Estimated by a model fitted to DFT

Compound & Theory & Work of interfacial separation [J/m^2] \\
\hline
HoNiSb (110) on top of DyCl$_3$ (001) & surrogate r²SCAN+rVV10 & 0.81 \\